Formula & Symmetry & Theory & Phonon-limited resistivity at 300 K [μΩ cm] \\
\hline
VHf & #63 & ML-DFT-r2SCAN & 106 \\